Machine-learning estimates, not calculations

When the S_O-Fe_i pair in monoclinic HfO2 (P21/c) is calculated with ML-estimated HSE06, the binding energy (attraction positive) for S_O(0) + Fe_i(-2) → S_O–Fe_i(-2) is 0.78 eV.